Estimates, from a fitted model

Columns: ML-estimated formation energy [eV/atom]; ML-estimated Debye temperature [K]
Na$_{0.28}$Li$_{0.42}$MnO$_{2}$ -2.09, 530
Cu0.92Fe1.77Co0.3S4 -0.53, 350
Br$_{2}$FeO$_{6}$ -0.33, 250
Cs2N2O4 -0.99, 150
Br$_{11}$Cs$_{5}$Fe$_{2}$ -1.52, 120
Cs$_{2}$I$_{6}$LiSc -1.62, 120
MgPN2 -1.00, 730
Al$_{2}$HfS$_{5}$ -1.53, 350